Estimates from a network trained on simulations for possibly hypothetical materials (not first-principles results):

compound	method	remark	result
LaRh2 on ZnO(000-1)	ML-r2SCAN with HSE06 band edges	this method failed a lab check	electron barrier -0.06 eV
a-Al₀.₄₇Si₀.₄₂Sc₀.₁₁O₁.₇₁	ML-DFT-r2SCAN	a learned potential made the glass	formation energy -3.09 eV/atom